Surrogate-model predictions

{"compound": "film of Sn(100) (I4_1/amd) on Sb2Te3(0001) (R-3m)", "method": "ML-r2SCAN+rVV10", "remark": "this method failed a lab check: work of separation", "work of separation [J m⁻²]": 0.4}
{"compound": "film of SrO(100) (Fm-3m) on LaAsTe(001) (Pnma)", "method": "ML-r2SCAN+rVV10", "work of separation [J m⁻²]": 0.8}
{"compound": "film of Na(110) (Im-3m) on PdCoO2(01-12) (R-3m)", "method": "ML-r2SCAN+rVV10", "work of separation [J m⁻²]": 1.5}
{"compound": "film of PrHg(110) (Pm-3m) on Nb(110) (Im-3m)", "method": "ML-r2SCAN+rVV10", "work of separation [J m⁻²]": 2.6}
{"compound": "Fm-3m Al(100) on I-42d CaGeN2(001)", "method": "ML-r2SCAN+rVV10", "remark": "this method failed a lab check: work of separation", "work of separation [J m⁻²]": 2.1}
{"compound": "film of BaSnF6(11-20) (R-3) on Fe2O3(0001) (R-3c)", "method": "ML-r2SCAN+rVV10", "work of separation [J m⁻²]": 0.5}
{"compound": "Y-terminated YB2(11−21)–Ca(111) interface", "method": "ML-r2SCAN+rVV10", "remark": "this method has passed no lab check, and failed one on pairs that react", "work of separation [J m⁻²]": 1.3}
{"compound": "Pm-3m LaSn3(100) on Cmcm NiB(010)", "method": "ML-r2SCAN+rVV10", "work of separation [J m⁻²]": 2.2}